At the ML-RPBE level, a (001)-oriented surface of BCoLa (space group P4/nmm) shows an energy of hydrogen adsorption with the revised Perdew–Burke–Ernzerhof (RPBE) functional of -0.6 eV.